Compound, Symmetry, Method, Result
Mg3TeO6, Pna21, ML-r²SCAN, electronic permittivity 3.2
KBaTiTaO6, R3m, ML-r²SCAN, electronic permittivity by r2SCAN 5.1
SrS4O13, C2/c, ML-r²SCAN, electronic permittivity 2.3
Ag3SbS4, Pmn21, ML-r²SCAN, electronic permittivity by r2SCAN 7.8
Rb3TeF, Pm-3m, ML-HSE06, electronic permittivity 3.3
Sr8Ge2Se5S5, P21, ML-r²SCAN, electronic permittivity 5.4
KPO3, R-3c, ML-r²SCAN, electronic permittivity by r2SCAN 2.2
BaSnPtS6, P-31c, ML-HSE06, electronic permittivity 6.5
Y4NbTe3SeN3O12, R3, "ML-HSE06, on the structure from r2SCAN", electronic permittivity in HSE06 4.4
RbBiO3, C2/m, ML-r²SCAN, electronic permittivity by r2SCAN 3.8
SrCo2Cr2O7, I4/mmm, ML-HSE06, electronic permittivity 5.9
Zn3Al4O6F6, P21/m, ML-HSE06, electronic permittivity 2.6
CsEuO2, R-3m, ML-PBEsol+U, electronic permittivity 4.5
LiMgCrVO4, P2/m, ML-r2SCAN+U, electronic permittivity 4.8
BaMgMnS3, P-1, ML-HSE06, electronic permittivity 4.8
La2MoO6, P31c, ML-r2SCANh, electronic permittivity 4.3
NiTiO3, C2/m, ML-r²SCAN, electronic permittivity by r2SCAN 5.5
GaPoBr, Pnnm, ML-HSE06, electronic permittivity 6.7
BaNdCuO2(TlO3), P4bm, ML-r2SCAN and HSE06, electronic permittivity 5.0
SnTa2O7, Pa-3, ML-r²SCAN, electronic permittivity 3.4
AgCuNiF6, P-31c, ML-r2SCAN+U and HSE06, electronic permittivity 5.9
CsK3Ba4Fe2Nb6O24, R3m, ML-PBEsol+U, electronic permittivity 6.1
Mn2GeF8, C2/m, ML-HSE06, electronic permittivity 2.2
Li5MgMnN4, Pmmn, ML-r²SCAN, electronic permittivity by r2SCAN 5.7
LiInRh4S8, F-43m, ML-r²SCAN, electronic permittivity 11
SrPS4, P-1, ML-HSE06, electronic permittivity 4.3
WOF4, R3m, ML-r²SCAN, electronic permittivity 2.4
Zn11Te5Se6, Aea2, ML-r2SCAN and r2SCAN+rVV10, electronic permittivity 7.2
Cu2Al2Te3S, C2/m, ML-r²SCAN, electronic permittivity by r2SCAN 7.9
NaSrTaNbO5N, P4mm, ML-r²SCAN, electronic permittivity by r2SCAN 5.1
CrMoO6, Amm2, ML-HSE06, electronic permittivity 4.5
In2RuO5, C2/c, ML-r²SCAN, electronic permittivity 7.1